Estimated by a model fitted to DFT

[surrogate HSE06] low quartz (silica), carbon–sodium defect pair (C_O–Na_Si): pair binding energy (positive = bound) for C_O (q = 0) + Na_Si (q = -1) -> (C_O-Na_Si) (q = -1) = 5.03 eV
[surrogate HSE06] w-aluminum nitride, tin–yttrium defect pair (Sn_Al–Y_Al): pair binding energy (positive = bound) for neutral defects = 0.18 eV
[surrogate HSE06] monoclinic hafnium oxide, calcium–selenium defect pair (Ca_Hf–Se_O): pair binding energy (positive = bound) for Ca_Hf (q = 0) + Se_O (q = +4) -> (Ca_Hf-Se_O) (q = +4) = 2.92 eV